Machine-learning estimates, not calculations

## Pbcn BiVO4(010) on I41/a CaZnF4(001)
ML-estimated r2SCAN+rVV10 results
work of separation W_sep: 1.1 J/m²

## CdCN2(01-12) on a Bi2SiO5(100) substrate
ML-estimated r2SCAN+rVV10 results
work of separation W_sep: 0.9 J/m²

## Fm-3m Rb2O(111) on R3m InSe(0001)
ML-estimated r2SCAN+rVV10 results
work of separation W_sep: 0.3 J/m²

## YH2(111) on a BaMoO4(101) substrate
ML-estimated r2SCAN+rVV10 results
remark: this method failed a lab check: work of separation
work of separation W_sep: 0.7 J/m²

## Ce(111) on calcite-structured MgCO3(10−14)
ML-estimated r2SCAN+rVV10 results
remark: this method failed a lab check: a work of adhesion's change between two substrates
work of separation W_sep: 0.8 J/m²

## V3Sn(100) on a SrMoO4(001) substrate
ML-estimated r2SCAN+rVV10 results
remark: this method failed a lab check: work of separation
work of separation W_sep: 1.6 J/m²

## Ti2GaN(10-10) on a hexagonal Co(0001) substrate
ML-estimated r2SCAN+rVV10 results
work of separation W_sep: 2.5 J/m²

## Nb3Te(111) on a NdPt2(100) substrate
ML-estimated r2SCAN+rVV10 results
work of separation W_sep: 3.6 J/m²

## Hf2Ge(211) on a Ti3SiC2(0001) substrate
ML-estimated r2SCAN+rVV10 results
work of separation W_sep: 3.9 J/m²

## NbSi2(10-11) on a MnTe(10-10) substrate
ML-estimated r2SCAN+rVV10 results
remark: this method failed a lab check: work of separation
work of separation W_sep: 1.3 J/m²

## YCo5(10-10) on a Ca2SiO4(010) substrate
ML-estimated r2SCAN+rVV10 results
remark: this method failed a lab check: work of separation
work of separation W_sep: 1.2 J/m²

## RuTe2(110) on a MgF2(110) substrate
ML-estimated r2SCAN+rVV10 results
work of separation W_sep: 0.4 J/m²

## RuAl(100) on a HoN(100) substrate
ML-estimated r2SCAN+rVV10 results
remark: this method failed a lab check: work of separation
work of separation W_sep: 3.3 J/m²

## Fe3Al2Si4(010) on a Lu2WO6(100) substrate
ML-estimated r2SCAN+rVV10 results
remark: this method failed a lab check: work of separation
work of separation W_sep: 1.3 J/m²

## Nb6C5(11-1) on an Er(0001) substrate
ML-estimated r2SCAN+rVV10 results
work of separation W_sep: 3.7 J/m²

## NiAl(111) on a K2PdCl4(100) substrate
ML-estimated r2SCAN+rVV10 results
remark: this method failed a lab check: work of separation
work of separation W_sep: 0.9 J/m²

## ZrSi2(021) on a Hf(10-11) substrate
ML-estimated r2SCAN+rVV10 results
work of separation W_sep: 3.7 J/m²

## Pt2Si(112) on a TiTc(100) substrate
ML-estimated r2SCAN+rVV10 results
work of separation W_sep: 3.7 J/m²

## TaNi3(001) on a CdCN2(11-20) substrate
ML-estimated r2SCAN+rVV10 results
remark: this method failed a lab check: work of separation
work of separation W_sep: 1.5 J/m²

## ThSe(100) on a CrO2(100) substrate
ML-estimated r2SCAN+rVV10 results
work of separation W_sep: 3.2 J/m²

## BaAg5(10-10) on a hexagonal BN(0001) substrate
ML-estimated r2SCAN+rVV10 results
remark: this method failed a lab check: work of separation
work of separation W_sep: 0.5 J/m²

## LuMg(100) on a ZnSnAs2(100) substrate
ML-estimated r2SCAN+rVV10 results
remark: this method failed a lab check: work of separation
work of separation W_sep: 2.9 J/m²

## ScAlO3(100) on an InGaP2(112) [zincblende (110)] substrate
ML-estimated r2SCAN+rVV10 results
work of separation W_sep: 0.6 J/m²

## Ir(111) on a Ca4P2O(110) substrate
ML-estimated r2SCAN+rVV10 results
remark: this method failed a lab check: work of separation
work of separation W_sep: 1.4 J/m²